Compound, Symmetry, Case, Method, Remark, Result
Cs3KSnO4, No. 9, Cs_Sn center, ML-HSE06 hybrid DFT, further charges may be stable, (+/0) level relative to the valence band maximum 1.3 eV
ordered Sr0.5Ca0.5Ag, No. 123, "Sr_Ag–Ag_Sr double antisite, charge: 0", ML-r2SCAN meta-GGA, -, E_f (close antisite pair) 1.7 eV